interface of HgSe with Mg0.75Cd0.25S (substrate: GaAs(110)) / ML-HSE06+SOC / predicted E_g(Cd0.25Mg0.75S): 3.8 eV
Al0.75Ga0.25P/Ge on AlP(001) / ML-HSE06+SOC / predicted E_g(Ge): 0.62 eV
CdS0.0625Se0.9375/In0.0625Al0.1875Ga0.75As0.375P0.0625Sb0.5625 on InP(001) / ML-HSE06+SOC / predicted E_g(In0.0625Al0.1875Ga0.75As0.375P0.0625Sb0.5625): 1.0 eV
interface of GaSb0.4375As0.5625 with GaAs (substrate: AlAs(001)) / ML-HSE06+SOC / predicted E_g(GaAs): 1.3 eV
interface of ZnSe with Al0.6875In0.3125P (substrate: Si(001)) / ML-HSE06+SOC / predicted E_g(In0.3125Al0.6875P): 1.9 eV
interface of Ga0.0625In0.9375P with AlSb0.25P0.75 (substrate: InP(001)) / ML-HSE06+SOC / predicted E_g(AlP0.75Sb0.25): 1.2 eV
Zn0.4375Mg0.5625Se/In0.25Ga0.75As0.4375P0.5625 on GaAs(001) / ML-HSE06+SOC / predicted E_g(In0.25Ga0.75As0.4375P0.5625): 1.6 eV
interface of AlSb with In0.3125Ga0.6875As0.75Sb0.25 (substrate: Al0.5625Ga0.4375Sb(001)) / ML-HSE06+SOC / predicted E_g(In0.3125Ga0.6875As0.75Sb0.25): 0.18 eV
In0.875Ga0.125As/In0.3125Al0.6875As on Si0.75Ge0.25(001) / ML-HSE06+SOC / predicted E_g(In0.3125Al0.6875As): 1.4 eV
interface of In0.0625Al0.5625Ga0.375N with Ga0.5625Al0.4375N (substrate: AlN(0001)) / ML-HSE06+SOC / predicted E_g(Al0.4375Ga0.5625N): 4.2 eV
Al0.125Ga0.875As/In0.375Al0.625P on AlAs0.875Sb0.125(001) / ML-HSE06+SOC / predicted E_g(In0.375Al0.625P): 2.0 eV
interface of Ga0.125In0.875As with Mg0.4375Zn0.5625Te (substrate: GaSb(110)) / ML-HSE06+SOC / predicted E_g(Zn0.5625Mg0.4375Te): 2.3 eV
interface of Ge0.875Si0.125 with Ge0.5625Si0.4375 (substrate: GaAs(110)) / ML-HSE06+SOC / predicted E_g(Si0.4375Ge0.5625): 0.9 eV
interface of In0.3125Ga0.6875As0.125Sb0.875 with Ga0.0625In0.9375As (substrate: GaSb(001)) / ML-HSE06+SOC / predicted E_g(In0.9375Ga0.0625As): 0.23 eV
interface of AlP with AlSb0.75As0.25 (substrate: GaSb(001)) / ML-HSE06+SOC / predicted E_g(AlAs0.25Sb0.75): 1.4 eV
interface of In0.25Al0.75As0.875Sb0.125 with In0.1875Al0.1875Ga0.625As (substrate: GaAs(001)) / ML-HSE06+SOC / predicted E_g(In0.1875Al0.1875Ga0.625As): 1.3 eV